# Machine-learning estimates for known or invented materials (not simulated directly)

Within ML-r2SCAN meta-GGA, tetragonal MgTaTi₂ in P4/mmm is found to have an interband ε2 (1 eV) of 36.0.

Within ML-r2SCAN meta-GGA, RhFeMo14 in Cmmm is found to have an interband ε2 (1 eV) of 62.

monoclinic Ag₃Ba₂In in Cm was studied in ML-r2SCAN meta-GGA, where its interband ε2 (1 eV) equals 34.7.

tetragonal PdPtRhTa in P4mm was studied in ML-r2SCAN meta-GGA, where its interband ε2 (1 eV) equals 36.8.

Within ML-r2SCAN meta-GGA, LaSc3Ir8 in P-421m is found to have an interband ε2 (1 eV) of 58.

Within ML-r2SCAN meta-GGA, tetragonal Ir₂MnNi in P4/mmm is found to have an interband ε2 (1 eV) of 59.

Within ML-r2SCAN meta-GGA, trigonal Cr₈Hf₃Ti in P3m1 is found to have an interband ε2 (1 eV) of 49.0.

tetragonal Cu₉Si₄Sr in I4/mcm was studied in ML-r2SCAN meta-GGA, where its interband ε2 (1 eV) equals 37.8.

monoclinic CoFe₁₅Mg₄₂Mo₃Nb₃ in C2/m was studied in ML-r2SCAN meta-GGA, where its interband ε2 (1 eV) equals 42.4.

tetragonal IrPdSn₄ in P4/mmm was studied in ML-r2SCAN meta-GGA, where its interband ε2 (1 eV) equals 23.2.

Within ML-r2SCAN meta-GGA, orthorhombic AgIr₂Y₂ in Immm is found to have an interband ε2 (1 eV) of 26.7.

Within ML-r2SCAN meta-GGA, hexagonal Nb₄PSbZr₂ in P6̄m2 is found to have an interband ε2 (1 eV) of 42.8.

tetragonal Ag₄Na₈Rb in I4/mmm was studied in ML-r2SCAN meta-GGA, where its interband ε2 (1 eV) equals 23.0.

Within ML-r2SCAN meta-GGA, tetragonal Ca₂LaLi₂Zn in P4/mmm is found to have an interband ε2 (1 eV) of 33.4.

Within ML-r2SCAN meta-GGA, hexagonal PbS₆Ta₃ in P6₃/mcm is found to have an interband ε2 (1 eV) of 0.431.

Y3Pd2Zn in P4/mmm was studied in ML-r2SCAN meta-GGA, where its interband ε2 (1 eV) equals 26.5.

Within ML-r2SCAN meta-GGA, hexagonal PdPtSr in P6̄m2 is found to have an interband ε2 (1 eV) of 14.1.

Within ML-r2SCAN meta-GGA, LaRuPd2Sn4 in R-3m is found to have an interband ε2 (1 eV) of 24.8.

Within ML-r2SCAN+rVV10, monoclinic HgSe₁₈Sn₉ in C2/m is found to have an interband ε2 (1 eV) of 2.04.

orthorhombic As₃Gd₄O₄ in Amm2 was studied in ML-r2SCAN meta-GGA, where its interband ε2 (1 eV) equals 1.34.

Zr2TaMnGe2 in R-3m was studied in ML-r2SCAN meta-GGA, where its interband ε2 (1 eV) equals 33.3.

orthorhombic AlCuHfZr in Pmmm was studied in ML-r2SCAN meta-GGA, where its interband ε2 (1 eV) equals 38.6.

rhombohedral Ag₂Pt₁₅Y₂ in R3̄m was studied in ML-r2SCAN meta-GGA, where its interband ε2 (1 eV) equals 50.0.

Within ML-r2SCAN meta-GGA, rhombohedral Al₃Au₆La₂ in R3̄c is found to have an interband ε2 (1 eV) of 41.8.

FeSc2Co in P4/mmm was studied in ML-r2SCAN meta-GGA, where its interband ε2 (1 eV) equals 17.6.

Within ML-r2SCAN meta-GGA, hexagonal Ag₆Cu₉Mg₆Sm₆Y₉Zn₄ in P6₃/mcm is found to have an interband ε2 (1 eV) of 41.7.

monoclinic Bi₄OSSr₃Y in Cm was studied in ML-r2SCAN+rVV10, where its interband ε2 (1 eV) equals 8.0.

orthorhombic Ca₂GaHg in Pmc2₁ was studied in ML-r2SCAN meta-GGA, where its interband ε2 (1 eV) equals 31.1.

MgAg5Sn4 in P4/mmm was studied in ML-r2SCAN meta-GGA, where its interband ε2 (1 eV) equals 42.5.

orthorhombic CaTe₃Y₂ in Immm was studied in ML-r2SCAN+rVV10, where its interband ε2 (1 eV) equals 4.60.

cubic As₃GeLu₄ in Pm3̄m was studied in ML-r2SCAN meta-GGA, where its interband ε2 (1 eV) equals 14.0.

rhombohedral AlRuY₄Zn₂ in R3̄m was studied in ML-r2SCAN meta-GGA, where its interband ε2 (1 eV) equals 24.7.